Surrogate-model predictions.

Calculations on Li₄CuGa₃ (space group P4̄m2) with ML-DFT (r2SCAN) yield a G of 40.5 GPa.
With ML-DFT (r2SCAN), we obtain for amorphous Cu52Ti30Si18 (remark: a learned potential made the glass; the modulus is about 15% above a fully relaxed glass's) a Young's modulus E of 122 GPa.
With ML-DFT (r2SCAN), we obtain for Ca₇MgSn₃PbO₁₆ (space group Cc) a mh* of 4.9 m_e.
With ML-r2SCAN+U, we obtain for KScTe₂ (space group I4̄2d) (remark: without LO-TO splitting) a highest phonon wavenumber at q = 0 (without LO–TO splitting) of 252 cm⁻¹.
With ML-r2SCAN+U, we obtain for the (001) surface of MgFeHf2O6 (space group C2/c) (from the bulk band edges) an ionization energy of 4.87 eV.
With ML-r2SCAN with HSE06 band edges, we obtain for ZrNi2Si2 on 3C-SiC(001) (remark: this method failed a lab check) an n-type Schottky barrier height of 0.55 eV.
Calculations on Sr4Ti9O6 (space group R-3c) with ML-DFT (r2SCAN) yield a direction-averaged coefficient of linear thermal expansion (CLTE) at room temperature of 9.6 ppm/K.
Calculations on the (112̄0) face of La₂Mg₁₆Pd (space group R3m) with ML-DFT (r2SCAN) yield a surface formation energy of 0.88 J m-2.
With ML-r2SCAN+rVV10, we obtain for K₂CaNpSe₄ (space group R3) a G of 20.5 GPa.
With an ML model of the study of adsorption in HSE06 (starting from r2SCAN's structures), we obtain for the (010) face of Ba₂MgO₃ (space group C2/c) a HSE06 ΔE_ads(H) of 0.33 eV.
Calculations on Sr₂MnAu₄Ga₃ (space group P4̄m2) with ML-DFT (r2SCAN) yield a G of 21.8 GPa.
Calculations on non-crystalline gallium-germanium-antimony (6 at.% Ga, 11 at.% Ge and 83 at.% Sb) with ML-r2SCAN+rVV10 (remark: a learned potential made the glass) yield a ΔE_form of 0.10 eV atom⁻¹.
Calculations on Ta₃Ti₃Ga₇Ge₂C₃ (space group C222) with ML-DFT (r2SCAN) yield a plasma frequency of 3.49 eV.
Calculations on amorphous SiO2/HfO2 with an oxide layer of 75% Sr and 25% Tm with ML-DFT (r2SCAN) (remark: a learned potential made the glass; this method failed a lab check; the HfO2 is largely crystalline) yield a Vth shift of -0.974 V.
Calculations on the (211) surface of AuPS4 (space group P-1) with ML-r2SCAN+rVV10 yield an ionization energy of 6.06 eV.
With ML-HSE06 with spin–orbit coupling, we obtain for In0.25Ga0.75As0.1875Sb0.8125/In0.6875Al0.3125As on GaSb(001) (remark: this method failed a lab check) a valence band offset ΔEv (positive if lower in the second layer) of 0.59 eV.